Compound & Space group & Functional & Result \\
\hline
hexagonal Ca3FeN3 & P63/m, #176 & ML-r2SCAN meta-GGA & plasma frequency 0.65 eV \\
rhombohedral EuBN2 & R-3c, #167 & ML-r2SCAN meta-GGA & plasma frequency 0.69 eV \\
trigonal Sb(WO4)2 & P-3m1, #164 & ML-r²SCAN+rVV10 & plasma frequency 1.47 eV \\
Sr2Zn2Ga & C2/m & ML-r²SCAN, from the Fermi surface & mean plasma frequency 2.84 eV \\
LaMg2Mn3Zn3Ga2 & C222 & ML-r2SCAN meta-GGA & plasma frequency 2.55 eV \\
orthorhombic W12RhPt3 & Pmmm, #47 & ML-r2SCAN meta-GGA & plasma frequency 3.79 eV \\
cubic ZrZn5 & Fd-3m, #227 & ML-r2SCAN meta-GGA & plasma frequency 3.86 eV \\
hexagonal Ca2Ni3Zn & P63/mmc, #194 & ML-r2SCAN meta-GGA & plasma frequency 3.33 eV \\
monoclinic Ba4Ag2Mo2N2O3 & Cm, #8 & ML-r2SCAN meta-GGA & plasma frequency 2.36 eV \\
orthorhombic La6Ca5Mg & Immm, #71 & ML-r2SCAN meta-GGA & plasma frequency 1.91 eV \\
hexagonal Y8Cd3Pb12Au & P63mc, #186 & ML-r2SCAN meta-GGA & plasma frequency 2.44 eV \\
tetragonal Y2Rh & P4/mmm, #123 & ML-r2SCAN meta-GGA & plasma frequency 3.67 eV \\
tetragonal ZnTaN2 & I41/amd, #141 & ML-r²SCAN, from the Fermi surface & mean plasma frequency 5.50 eV \\
orthorhombic Pr3Co4Zn4 & Immm, #71 & ML-r2SCAN meta-GGA & plasma frequency 2.39 eV \\
hexagonal Ti6Ni3Mo3N4 & P63mc, #186 & ML-r2SCAN meta-GGA & plasma frequency 1.79 eV \\
Y8Zr9Nb3Si16 & P3m1 & ML-r2SCAN meta-GGA & plasma frequency 1.82 eV \\
orthorhombic ErCoGe & Pnma, #62 & ML-r2SCAN meta-GGA & plasma frequency 1.74 eV \\
monoclinic Tb8Pt5C12 & C2/m, #12 & ML-r2SCAN meta-GGA & plasma frequency 2.35 eV \\
cubic LuPd2 & Fd-3m, #227 & ML-r2SCAN meta-GGA & plasma frequency 3.86 eV \\
rhombohedral Sr2Ni6ZnSi & R-3m, #166 & ML-r2SCAN meta-GGA & plasma frequency 2.40 eV \\
orthorhombic Sc2In & Cmc21, #36 & ML-r2SCAN meta-GGA & plasma frequency 2.16 eV \\
CaGePtGa2 & P4/nmm & ML-r2SCAN meta-GGA & plasma frequency 5.17 eV \\
orthorhombic Zr2Rh3Ga9 & Cmcm, #63 & ML-r2SCAN meta-GGA & plasma frequency 2.41 eV \\
tetragonal Mn3NiRh2As3 & I-42d, #122 & ML-r2SCAN meta-GGA & plasma frequency 2.82 eV \\